Sc3YAu4 (P4/mmm, tetragonal); ML-r²SCAN; stiffness matrix element C33: 150 GPa
Ho7TlSO7F8 (P21/c, monoclinic), at 300 K; ML-r²SCAN; heat-capacity-weighted anharmonic linewidth-to-frequency ratio in percent: 3.07